Estimates from a network trained on simulations for possibly hypothetical materials (not calculations).

According to ML-r2SCAN meta-GGA, SrCu2P2 [I4/mmm] has a bulk modulus B_0 of 85 GPa.